Machine-learning estimates, not calculations

Q: What does ML-estimated hybrid DFT (HSE06) give for the C-C pair (CCa–CCa) in cubic calcium fluoride?
A: The binding energy of the complex for neutral defects (energy released on pairing) is 3.89 eV.

Task: estimate the ML-estimated DFT (r2SCAN) result for interstitial As diffusion in ordered crystalline IGZO (+5 charge state).
Answer: migration barrier 1.93 eV

Task: estimate the ML-hybrid DFT (HSE06) result for interstitial Ta diffusion in β-gallium oxide (+4 charge state).
Answer: migration barrier 1.48 eV

Task: estimate the ML-predicted hybrid DFT (HSE06) result for Ga on Si's site next to Ge on Si's site in β-Si3N4 [P63/m] (remark: shallow levels aren't counted).
Answer: charge-state transition level (-/3-) under the CBM 0.64 eV

Task: estimate the surrogate hybrid DFT (HSE06) result for the Cl-Cl pair (ClC–ClC) in 4H-silicon carbide.
Answer: binding energy of the complex for (Cl_C-Cl_C)^- from Cl_C^- + Cl_C^0 (energy released on pairing) 0.93 eV

Q: What does surrogate hybrid DFT (HSE06) give for the W-Sc pair (WTi–ScTi) in antiferrodistortive strontium titanate?
A: The binding energy of the complex for (Sc_Ti-W_Ti)^- from Sc_Ti^- + W_Ti^0 (energy released on pairing) is -0.11 eV.

Q: What does ML-predicted hybrid DFT (HSE06) give for the Be-Sr pair (Be_i–Sr_W) in tungstenite (tungsten disulfide) [No. 194]?
A: The binding energy of the complex for neutral defects (energy released on pairing) is 3.13 eV.

Task: estimate the surrogate hybrid DFT (HSE06) result for the Mn-Se pair (Mn_i–Se_O) in bixbyite indium oxide.
Answer: binding energy of the complex for (Se_O-Mn_i)^6+ from Se_O^2+ + Mn_i^4+ (energy released on pairing) -1.84 eV

Q: What does estimated hybrid DFT (HSE06) give for the Te-F pair (TeO–FO) in bixbyite yttrium oxide?
A: The binding energy of the complex for Fermi energy at the conduction band edge (energy released on pairing) is 0.73 eV.

Task: estimate the ML-predicted hybrid DFT (HSE06) result for the Na-Re pair (Na_i–Re_Si) in c-silicon (remark: shallow levels aren't counted).
Answer: charge-state transition level (3+/2+) referenced to the VBM 0.04 eV

Q: What does ML-estimated hybrid DFT (HSE06) give for the Ta-Mg pair (TaGa–MgGa) in wurtzite gallium nitride?
A: The binding energy of the complex for (Mg_Ga-Ta_Ga)^+ from Mg_Ga^- + Ta_Ga^2+ (energy released on pairing) is 1.04 eV.

Task: estimate the ML-predicted hybrid DFT (HSE06) result for the Mn-Al pair (Mn_i–Al_Ce) in ceria (CeO2) [No. 225].
Answer: binding energy of the complex for (Al_Ce-Mn_i)^2+ from Al_Ce^- + Mn_i^3+ (energy released on pairing) 2.02 eV